BaCdYCu4O8 (Amm2), neutral O vacancy, O-rich by ML-r2SCAN => E_form 1.78 eV
ZnPd₂LaSi₂ (Pnma), neutral V_Zn, under zinc-rich conditions by ML-r2SCAN => E_form 1.15 eV
FeNiSb₆O₁₂ (Cmmm), neutral V_O, under oxygen-rich conditions by ML-r2SCAN+U => E_form 3.18 eV
AlAuS (R-3m), neutral S vacancy, S-rich by ML-HSE06 => E_form 3.29 eV
Lu₄O₃N₂ (Cmcm), neutral V_N, under nitrogen-rich conditions by ML-r2SCAN => E_form 4.27 eV
magnesium pyrovanadate (C2/m), neutral Vac_O, under oxygen-rich conditions by ML-r2SCAN+U => E_form 3.55 eV
BaPd₄Sn₄ (I4/m), neutral V_Ba, under barium-rich conditions by ML-r2SCAN => E_form 2.92 eV
Ti₄GaAu₃ (Pmmn), neutral V_Ga, under gallium-rich conditions by ML-r2SCAN => E_form 2.55 eV
CuIn2AlO5 (P-6m2), neutral Cu vacancy, Cu-rich by ML-r2SCAN => E_form 0.76 eV
Cd3Cu4Si3Ag2S12 (P-1), neutral Cd vacancy, Cd-rich by ML-r2SCAN+rVV10 => E_form 1.74 eV
Ta2RuPtAlSb (R3m), neutral Pt vacancy, Pt-rich by ML-r2SCAN => E_form 5.19 eV
ScHf₃N (Pmn2₁), neutral V_N, under nitrogen-rich conditions by ML-r2SCAN => E_form 4.28 eV
Sm₂ErYP₄ (P2/m), neutral V_Sm, under samarium-rich conditions by ML-r2SCAN => E_form 7.33 eV
yttrium sesquisulfide (R3̄c), neutral V_S, under sulfur-rich conditions by ML-r2SCAN => E_form 5.02 eV
Sr₂As₃ (Pnna), neutral V_Sr, under strontium-rich conditions by ML-r2SCAN => E_form 4.05 eV
FeGeO3 (C2/c), neutral O vacancy, O-rich by ML-r2SCAN+U => E_form 3.42 eV